Estimated by a model fitted to DFT

When a nearest-neighbor pair of W at a Hf site and C at an O site in monoclinic HfO2 (P21/c) is calculated with ML-estimated HSE06, the binding energy (positive if they attract) (Fermi level at mid-gap) is 2.51 eV.